In place of calculations or measurements, all entries below give a machine-learned model's estimate of what the named method would yield. Some random noise has been added.

In this work, the best-site segregation energy for an interstitial Pt atom sitting between the Bi film and the Si(111) surface (remark: an idealized interface) at the ML-predicted r2SCAN level is -1.0 eV.
Entry for the W_i defect in the interfacial region of CaGe/Si(110) (remark: an idealized interface): ML-predicted r2SCAN interfacial segregation energy = -1.5 eV.
Result for a single Sn atom replacing Ge at an interface site in the Hf/Ge(110) stack (remark: an idealized interface), ML-predicted r2SCAN level, interfacial segregation energy (energy at the preferred interface site, taking the semiconductor interior as zero): -0.7 eV.
Evaluating the minimum segregation energy (interface minus semiconductor interior, at the most favourable site) for Cr at an interstitial site at the interface of TiAl2 on Si(001) (remark: an idealized interface) with ML-predicted r2SCAN gives -2.40 eV.
Next is one B atom in place of a host Si atom located at the Si(110)/NbIr (relaxed from COD 2310164) boundary (remark: an idealized interface), where ML-predicted r2SCAN puts the interfacial dopant segregation energy at about -0.6 eV.
According to ML-predicted r2SCAN, the solute segregation energy (energy with the dopant at its preferred interface site less that with it in the semiconductor) for an interstitial F atom located at the Si3Ge(001)/amorphous Al0.5Ca0.5O0.91N0.23 boundary (remark: an idealized interface; a learned potential made the glass) equals about -3.0 eV.
Note on the In-on-Ge substitution where Ni2Si meets Ge(110) (remark: an idealized interface): segregation energy (best interface site versus semiconductor bulk, negative values favour pile-up) with ML-predicted r2SCAN is -1.3 eV.
Q: What is the ML-predicted r2SCAN dopant segregation energy for an interstitial H atom at the interface of Mo3Ga on Si(111) (remark: an idealized interface)? A: about -1.06 eV.
Note that the ML-predicted r2SCAN best-site segregation energy for ZrVSi (relaxed from COD 9008332) on SiGe(110) with interstitial F at the interface (remark: an idealized interface) is about -1.50 eV.
ML-predicted r2SCAN puts the segregation energy (dopant energy at the best interface site minus that inside the semiconductor) for one P atom in place of a host Si atom at the interface that SiGe(110) forms with Hf5Si3 (remark: an idealized interface) at -1.52 eV.
For the interfacial segregation energy for an extra Cu atom between lattice sites at the junction of YIn3 and Ge(111) (remark: an idealized interface), the ML-predicted r2SCAN value is about -1.4 eV.
Density functional theory with ML-predicted r2SCAN puts the interface segregation energy (lowest-energy interface site minus semiconductor bulk site) for Se at a site normally held by Ge at the Pb/Ge(001) interface (remark: an idealized interface) at -2.9 eV.
The ML-predicted r2SCAN functional places the segregation energy (best interface site versus semiconductor bulk, negative values favour pile-up) for a single C atom replacing Si at the Zr5Ge3 (Mn5Si3 type)/Si(111) interface (remark: an idealized interface) at -1.4 eV.
The ML-predicted r2SCAN prediction for the interfacial dopant segregation energy of W at an interstitial site placed at the amorphous Y2Zr2O7-on-Si3Ge(001) interface (remark: an idealized interface; a learned potential made the glass) is 0.5 eV.
Our ML-predicted r2SCAN estimate of the segregation energy (energy change on moving the dopant from inside the semiconductor to its most stable interface site) for the C_Si substitutional defect at the SiGe(001) face beneath a layer of amorphous HfO1.22N0.52 (remark: an idealized interface; a learned potential made the glass) is about -1.3 eV.
Note that the ML-predicted r2SCAN segregation energy (best interface site versus semiconductor bulk, negative values favour pile-up) for an interstitial Na atom in the interfacial region of NiSi2 (fluorite type)/Ge(111) (remark: an idealized interface) is about -0.82 eV.
With exchange and correlation described by ML-predicted r2SCAN, the interface segregation energy (lowest-energy interface site minus semiconductor bulk site) for substitutional S on the Ge site at the buried interface of Tl-covered Ge(110) (remark: an idealized interface) is -2.1 eV.
